{"formula": "Zn2Cr2O7", "sg": "P-1, triclinic", "xc": "ML-r2SCAN+U shifted to the HSE06 gap", "refractive index at 589 nm": 2.55}
{"formula": "Sr2GeSe3", "sg": "C2/c, monoclinic", "xc": "ML-r2SCAN+rVV10 shifted to the HSE06 gap", "refractive index at 589 nm": 2.83}
{"formula": "K4H2ClBr", "sg": "C2", "xc": "ML-r2SCAN+rVV10 shifted to the HSE06 gap", "refractive index at 589 nm": 1.60}
{"formula": "AlNH3F6", "sg": "C2/c, monoclinic", "xc": "ML-r2SCAN+rVV10 shifted to the HSE06 gap", "refractive index at 589 nm": 1.36}
{"formula": "HfSn2Pb3(PO4)6", "sg": "P1, triclinic", "xc": "ML-r2SCAN+U shifted to the HSE06 gap", "refractive index at 589 nm": 1.86}
{"formula": "Si11H10Cl2O3", "sg": "P21/m, monoclinic", "xc": "ML-r2SCAN+rVV10 shifted to the HSE06 gap", "refractive index at 589 nm": 2.19}
{"formula": "Na4Tl3In3Ga2I24", "sg": "I41/amd, tetragonal", "xc": "ML-r2SCAN+rVV10 shifted to the HSE06 gap", "refractive index at 589 nm": 2.43}
{"formula": "RbAuF4", "sg": "P42/ncm, tetragonal", "xc": "ML-r2SCAN+rVV10 shifted to the HSE06 gap", "refractive index at 589 nm": 1.59}
{"formula": "RbGaH3", "sg": "P-1, triclinic", "xc": "ML-r2SCAN shifted to the HSE06 gap + spin-orbit coupling", "refractive index at 589 nm": 1.83}
{"formula": "Lu2NiO4", "sg": "P42/ncm, tetragonal", "xc": "ML-r2SCAN+U shifted to the HSE06 gap", "refractive index at 589 nm": 2.04}
{"formula": "Bi2ZnO6", "sg": "Pnnm, orthorhombic", "xc": "ML-r2SCAN+U shifted to the HSE06 gap", "refractive index at 589 nm": 2.66}
{"formula": "Ba2HfZrS6", "sg": "Fm-3m, cubic", "xc": "ML-r2SCAN+rVV10 shifted to the HSE06 gap", "refractive index at 589 nm": 3.39}
{"formula": "Na2ReBr5Cl", "sg": "I4mm", "xc": "ML-r2SCAN+rVV10 shifted to the HSE06 gap", "refractive index at 589 nm": 2.12}
{"formula": "V4H12F2Li2N2O8P2", "sg": "P-1, triclinic", "xc": "ML-r2SCAN+rVV10 shifted to the HSE06 gap", "refractive index at 589 nm": 1.76}
{"formula": "KAlGa3Te4Pb2", "sg": "I213", "xc": "ML-r2SCAN+rVV10 shifted to the HSE06 gap", "refractive index at 589 nm": 4.20}
{"formula": "YSnF7", "sg": "P21", "xc": "ML-r2SCAN shifted to the HSE06 gap", "refractive index at 589 nm": 1.46}